Estimates, from a fitted model

Each compound, then its ML-estimated c lattice parameter [nm]
Ge2 Ni1 O7 Sr2 [P-42_1m]: 0.4942
Al12 Co5 Fe4 Gd5 Si6 [P4/mmm]: 0.660
Nd0.25Pr0.75 [P6_3/mmc]: 1.436
Ba2 O9 Zr2 [P3_1]: 0.824
C6 Ru2 Sr3 [P6_3/m]: 0.706
Pd1 Rh1 Sn2 Yb1 [I4/mmm]: 1.045
Ca1 Mg10 Ru2 [P4_2/nnm]: 0.807
B1 F3 Mn2 O3 Sn1 [P6_3]: 0.809
Gd6SiBi2 [P-62m]: 0.553
Nb1 S4 Yb1 [I4_1/acd]: 1.121
B3 H12 K1 Mg1 [R3]: 0.957
Cs9 Tb1 Te6 [I4/mcm]: 1.263
Ag5 Bi1 O16 W4 [I4_1/a]: 1.420
Co6 Ge6 Ni1 [P6/mmm]: 0.634
Cs1 Dy1 Se2 [P6_3/mmc]: 2.190
Dy1 Ga7 Gd5 [I4/mmm]: 0.731
Al2 S2 V3 [R-3m]: 1.257
As3 Ba3 Y1 [P6_3/mmc]: 1.195
Hg1 I6 In4 [P4/mnc]: 1.150
Dy1 Fe4 Se8 [I4/mmm]: 0.781
Ti4CrAu2 [I4/mcm]: 0.744
Tl0.9Cs0.1BC4N4 [I4_1/a]: 1.218
Sn0.88Co0.12Se2 [P-3m1]: 1.068
LuAlB [P6/mmm]: 0.4885
Ba2Cu3I2O4 [I4/mmm]: 1.630
Cs1 P3 Sn4 [P4/mmm]: 1.022
Al2 F1 Na4 Nb11 O20 [I4/mmm]: 1.128
Li1 O2 Tl1 [R-3m]: 1.521
Eu1 Ge2 Pd4 Rh1 [P4/mmm]: 0.623